Formula & Space group & Functional & Intensity reflection coefficient at 650 nm [%] \\
\hline
SrMoAuGa2 & P4/nmm & ML-r²SCAN & 58.0 \\
triclinic Au$_{4}$Cu$_{2}$Pd$_{5}$ & No. 2 & ML-r²SCAN & 63.5 \\
YScCoSi2 & I-4m2 & ML-r²SCAN & 49.3 \\
InGaSb4 & P-3m1 & ML-r2SCAN+rVV10 & 66.6 \\
tetragonal PbTi$_{2}$ & No. 139 & ML-r²SCAN & 53.0 \\
orthorhombic Ag$_{6}$SiGe & No. 38 & ML-r²SCAN & 70.7 \\
rhombohedral GaMn$_{46}$Zr$_{12}$Te$_{2}$As & No. 166 & ML-r²SCAN & 55.1 \\
tetragonal RhVMg & No. 129 & ML-r²SCAN & 63.3 \\
tetragonal Au$_{6}$IrNi & No. 123 & ML-r²SCAN & 66.8 \\
tetragonal InMgSrGe$_{2}$ & No. 119 & ML-r²SCAN & 48.9 \\
CaLa9Sn2 & P4/mmm & ML-r²SCAN & 65.5 \\
orthorhombic In$_{4}$MgSr & No. 71 & ML-r²SCAN & 66.8 \\